Estimates, from a fitted model

For each compound: ML-estimated modulus of elasticity [GPa]; ML-estimated highest phonon frequency [THz]; ML-estimated formation enthalpy [eV/at.]
Hf₂RuS₈Zr = 67 11.6 -1.41
Au2Pb0.6657Tl0.2853 = 57 4.73 -0.04
Fe₀.₉Ni₀.₁ = 182 9.43 -0.01
Ni₂NaSb₂ = 55 7.27 -0.32
Ni2.94Ge0.291P0.009Al0.76 = 212 10.7 -0.39
Hf0.93In0.07 (P63/mmc) = 137 4.59 -0.12
Pt2GaB2 = 179 21.2 -0.29
Ti3InCN = 273 19.5 -1.13
InF = 32.4 8.17 -1.80
Ru₀.₉Ti₀.₁O₂ = 245 22.9 -1.31
HgV = 139 6.54 0.11
WSn₂TiZr₅C₅ = 263 19.3 -0.81
CsRh = 17.3 7.96 0.22
HfSrSe₃ = 75 7.10 -1.83
AlSiMo = 301 13.5 -0.44
Ti₄Cu₃ZnO₁₂ = 233 22.3 -2.40
Sc₀.₁₈Ho₁.₈₂Si₂O₇ = 183 31.9 -3.59
V₀.₇₆Zr₀.₂₄N = 349 15.6 -1.28
CoF5 = 30.8 21.9 -1.44
Ti₀.₉C₀.₁N₀.₉₈ = 461 20.8 -1.65
AgZnPrSrTe₄ = 49.5 5.23 -1.15
Li₁.₄₈In₀.₅₂ = 33.2 11.4 -0.24
Ga₃FeMn₂ = 154 8.20 -0.20
Na₀.₆K₂.₄BO₃ = 45.2 36.2 -2.23